Estimates, from a fitted model

For each compound: ML-estimated thermal conductivity λ [W/(m K)]; ML-estimated shear modulus [gigapascals]
Ca₅Ga₂Sb₆: 1.38 25
SmCrSb3 [Pbcm]: 7.9 34
Ga₂GeO₅: 6.3 66
Sm₂SiO₅: 2.75 60
Zn₃Si₂Te₆ [#163]: 1.90 16
Cd0.35Zn0.65Te: 2.61 19
CsBr0.6Cl0.4: 0.70 9
SrSe3: 1.16 22